Estimates only: a machine-learned model predicted what each named method would give, and no value below is a calculation or measurement. Some random noise has been added.

The ML-estimated HSE06 number for the E_b for neutral defects (positive means attraction) of a H–Bi defect pair (H_i–Bi_Se) in zinc-blende ZnSe is 2.9 eV.
ML-estimated r²SCAN puts the relaxed separation work (lower of the values for leaving the impurity on the film or on the substrate) for the interface between NiAl(110) and WB(112) containing an amount of C equivalent to 0.60 ML (remark: not checked against measurements) at 2.4 J m-2.
If you need the binding energy Eb (positive if bound) for neutral defects for the bromine–fluorine complex (Br_Si–F_Si) in zinc-blende Si₀.₅Ge₀.₅ (an ordered alloy), ML-estimated HSE06 gives 2.13 eV.
If you need the pair binding energy (positive if bound) for neutral defects for the Ti_La-Ru_La complex in rhombohedral lanthanum aluminum oxide, ML-estimated HSE06 gives 1.4 eV.
If you need the work of adhesion (energy per area to part the interface into relaxed surfaces, leaving the impurity where the energy is lower) for the interface between TiN(001) and TiB(210) containing 8.9 Cl atoms per square nanometre (remark: not checked against measurements), ML-estimated r²SCAN gives about 0.55 J m-2.
In this work, the binding energy E_b (isolated defects minus complex) for neutral defects for Nb_i-Li_i in anatase TiO2 (I41/amd, tetragonal) at the ML-estimated HSE06 level is 0.51 eV.
We report the ML-estimated r²SCAN+rVV10 relaxed work of separation (impurity left on the energetically preferred surface) for Ga(010) bonded to AlF3(10-10) with 5.0e14 atoms/cm² of N in between (remark: this method failed a lab check: a work of adhesion's change between two substrates) as 0.4 J m-2.
Within the ML-estimated HSE06 approximation, the association energy for neutral defects (positive means attraction) for the (Re_In–W_i) defect complex in InGaZnO4 (P2/m, No. 10, ordered alloy structure) takes the value about 2.82 eV.
What does ML-estimated r²SCAN give for the best-site segregation energy (interface minus semiconductor interior) of an extra Cr atom between lattice sites at the buried interface of amorphous Hf0.6Mg0.4O1.6-covered Si(001) (remark: an idealized interface; a learned potential made the glass)? 0.33 eV.
The interfacial dopant segregation energy obtained with ML-estimated r²SCAN for Al on a host lattice site at the junction of YZn and Si(110) (remark: an idealized interface) is about -1.2 eV.
If you need the dopant segregation energy (positive if the dopant prefers the semiconductor interior to every interface site) for Bi on the Si sublattice at the boundary between SiGe(001) and a film of amorphous Hf0.7Al0.3O1.59N0.18 (remark: an idealized interface; a learned potential made the glass), ML-estimated r²SCAN gives -0.42 eV.
Estimated binding energy (positive if they attract) (between neutral defects) for the Sb–Cl complex (SbS–ClS) in 2H-MoS₂ (ML-estimated HSE06): 1.06 eV.
The ML-estimated HSE06 pairing energy for neutral defects (positive if bound) for Na on Al's site next to interstitial Al in rhombohedral LaAlO3 (R-3c) is about 6.44 eV.
What does ML-estimated HSE06 give for the association energy (positive means attraction) for neutral defects of a Mn substitutional adjacent to interstitial Cr in diamond (C)? about 4.6 eV.
Result for a layer of Ir(111) on a substrate of V-terminated VB2(0001) with Cl at an areal density of 13.0 nm^-2 sandwiched between them (remark: not checked against measurements), ML-estimated r²SCAN level, relaxed separation work: about 0.1 J m-2.
If you need the relaxed separation energy per unit area for SrF2(110) coated with Pt(111), with an amount of O equivalent to 0.82 ML at the boundary (remark: this method failed a lab check: a work of adhesion's change between two substrates), ML-estimated r²SCAN+rVV10 gives 0.9 J m-2.
